Throughout this document, values are a machine-learned model's estimates of what the named functional would produce, not calculations or measurements. Some random noise has been added.

Entry for the F_i defect at the interface of HfMo<sub>2</sub> on Si (110) (remark: an idealized interface): ML-estimated DFT-r2SCAN interface segregation energy (lowest-energy interface site minus semiconductor bulk site) = -1.6 eV.
Checked the ML-estimated DFT-r2SCAN segregation energy (dopant energy at the best interface site minus that inside the semiconductor) for the tellurium-on-Si substitution at the interface of Si (110) with an overlayer of VSi<sub>2</sub> (remark: an idealized interface) and got -1.72 eV.
Estimated cluster binding energy (isolated neutral vacancy and dopants minus the neutral cluster) for a complex of one vacancy and one Sn and one P on adjoining lattice sites in diamond-cubic germanium (Fd-3m) (ML-estimated DFT-HSE06): 2.5 eV.
What does ML-estimated DFT-HSE06 give for the complex binding energy (isolated defects minus complex) for neutral pair from neutral constituents of C on Ge's site next to Si on Ge's site in diamond-cubic Ge (Fd-3m)? 0.36 eV.
Q: What is the ML-estimated DFT-r2SCAN interfacial work of separation (both surfaces relaxed, impurity retained by the one that binds it more strongly) for Au (111) bonded to NaF (001) with fluorine at 9.6 atoms per nm² in between (remark: not checked against measurements)? A: 0.4 J/m^2.
ML-estimated DFT-HSE06 pair dissociation energy (energy needed to split the neutral pair into isolated neutral defects) for the nearest-neighbour configuration of a single iron adatom and tungsten occupying one Mo site in single-layer MoSe<sub>2</sub>: about 1.14 eV.
For a nearest-neighbor Te$_{\mathrm{Ge}}$–Al$_{\mathrm{Ge}}$ pair in Ge, ML-estimated DFT-HSE06 gives the binding energy of the complex for neutral pair from neutral constituents (isolated defects minus complex) as 1.9 eV.
Here the binding energy (positive if they attract) (between neutral defects) for As on Ge's site next to Zr on Ge's site in diamond-cubic Ge (Fd-3m) is given by ML-estimated DFT-HSE06 as 1.6 eV.
For the work of adhesion (energy per area to part the interface into relaxed surfaces, leaving the impurity where the energy is lower) for the La (111)-on-Hf-terminated HfB<sub>2</sub> (0001) interface carrying 3.9 atoms of phosphorus per square nanometre (remark: not checked against measurements), the ML-estimated DFT-r2SCAN value is 3.0 J/m^2.
The entry for the iron-nickel pair (Fe_Si–Niᵢ) in zinc blende Si₀.₅Ge₀.₅ (compositionally ordered alloy) records the ML-estimated DFT-HSE06 binding energy (positive if they attract) (between neutral defects) as 1.8 eV.
The ML-estimated DFT-HSE06 prediction for the binding energy (positive if they attract) (between neutral defects) of the vacancy–Ru complex (V_Ti–Ru_Sr) in antiferrodistortive STO is about 4.01 eV.
With ML-estimated DFT-HSE06, the Eb (neutral defects, energy released on pairing) for a complex of La on the Zr site and an interstitial Na atom in ordered Hf₀.₅Zr₀.₅O₂ (Pc, No. 7, compositionally ordered alloy) is 5.21 eV.
In ML-estimated DFT-r2SCAN, the best-site segregation energy (interface minus semiconductor interior) associated with one bismuth atom in place of a host Si atom at the interface of SiGe (001) with an overlayer of a-La<sub>0.6</sub>Sc<sub>0.4</sub>O<sub>1.5</sub> (remark: an idealized interface; a learned potential made the glass) is -0.4 eV.
